Approximate values from a learned model (not simulated directly)

With ML-r2SCAN, we obtain for a cubic YCu4Sn(100) slab (F-43m) a work function Φ of 3.56 eV.